Approximate values from a learned model for real and hypothetical materials (not first-principles results):

## Y3In5O12 (Ia-3d), (110) surface
ML-DFT (r2SCAN) results
IP: 5.62 eV

## Na6Ti2O7 (001) surface (P2/c)
ML-DFT (r2SCAN) results
IP: 4.50 eV

## RbKSiO3 (010) surface (C2/m)
ML-DFT (r2SCAN) results
IP: 3.73 eV

## SrWN2 (R3m), (11-20) surface
ML-DFT (r2SCAN) results
IP: 2.30 eV